Machine-learning estimates, not calculations

Within surrogate HSE06 hybrid DFT, La on Ga's site next to Si on Ga's site in beta-Ga2O3 in C2/m is found to have an association energy (energy released on pairing) for E<sub>F</sub> = E<sub>v</sub> + E<sub>g</sub>/2 of 0.16 eV. Te replacing O next to Sn replacing Hf (Te<sub>O</sub>–Sn<sub>Hf</sub>) in m-hafnium oxide was studied in ML-predicted HSE06 hybrid DFT, where its association energy (energy released on pairing) for Sn<sub>Hf</sub><sup>2-</sup> + Te<sub>O</sub><sup>0</sup> → (Sn<sub>Hf</sub>-Te<sub>O</sub>)<sup>2-</sup> equals 0.81 eV.